Learned estimates of DFT results for real and hypothetical materials (not first-principles results):

crystal; space group; case; method; E_vac − E_VBM [eV]
ordered K₀.₅Rb₀.₅SrH₆N₃ (001); No. 2; from the bulk band edges; ML-HSE06; 4.42
NaGdMo₂O₈ (100); No. 2; from the bulk band edges; ML-HSE06; 8.30
Ag6Ge2C3Se2S15; P-1; (001) surface, from the bulk band edges; ML-r2SCAN+rVV10; 5.78
CsSnF₃ (100); No. 221; from the bulk band edges; ML-HSE06; 4.21
Hf₂ZrO₃N₂ (010); No. 63; from the bulk band edges; ML-HSE06; 7.08
InF₃ (101̄0); No. 165; from the bulk band edges; ML-r2SCAN; 10.99
SrTe (321); No. 221; from the bulk band edges; ML-r2SCAN+rVV10; 3.92
PtSO₄ (111̄); No. 15; from the bulk band edges; ML-HSE06; 8.07
Ca2PMoO6; P21/c; (001) surface, from the bulk band edges; ML-r2SCAN+U; 3.40
Ag₂Mg₂SeO₆ (100); No. 12; from the bulk band edges; ML-HSE06; 5.43
RbMnO₄ (001); No. 62; from the bulk band edges; ML-HSE06; 8.55
Te₂S₇ (010); No. 14; from the bulk band edges; ML-HSE06; 5.99
Y2OS2; P21/c; (10-2) surface, from the bulk band edges; ML-r2SCAN; 5.81
Na4ZnO3; P1; (100) surface, from the bulk band edges; ML-r2SCAN; 3.23
BeSnAs₂ (001); No. 122; from the bulk band edges; ML-r2SCAN; 5.14
Ti₃NbO₇N (010); No. 8; from the bulk band edges; ML-HSE06; 7.28
YIn₅N₆ (101̄); No. 12; from the bulk band edges; ML-r2SCAN; 4.46
Ca₆Mn₃Al₄In₂As₁₂ (112); No. 1; from the bulk band edges; ML-HSE06; 4.62
TeS₂ (010); No. 12; from the bulk band edges; ML-r2SCAN+rVV10; 5.46
Sr₂V₃O₈ (110); No. 12; from the bulk band edges; ML-HSE06; 5.23
Sn₃Ge₂Se₄S₄ (101̄7); No. 146; from the bulk band edges; ML-HSE06; 5.83
Na₇MnTl₂SnCl₁₄ (101̄); No. 2; from the bulk band edges; ML-HSE06; 5.84
C₇H₈O₂S (111̄); No. 14; from the bulk band edges; ML-r2SCAN; 5.75
CsTe₃O₆F (0001); No. 148; from the bulk band edges; ML-HSE06; 5.75
SrCa₂C₃O₉ (101); No. 71; from the bulk band edges; ML-r2SCAN; 6.21
ScSiO₃ (310); No. 15; from the bulk band edges; ML-r2SCAN+U; 5.80
Au2Cu2O5; Pnma; (210) surface, from the bulk band edges; ML-r2SCAN; 6.23
HgSn₂S₃ (100); No. 36; from the bulk band edges; ML-HSE06; 5.24
CuMg₂GaS₄ (101); No. 121; from the bulk band edges; ML-HSE06; 6.10
LuTaO₄ (001); No. 88; from the bulk band edges; ML-r2SCAN+U; 8.09
ordered In₁.₂Ga₀.₈Te₅ (116); No. 82; from the bulk band edges; ML-HSE06; 5.57
Bi₂TiMnO₆ (001); No. 14; from the bulk band edges; ML-r2SCAN+U; 4.38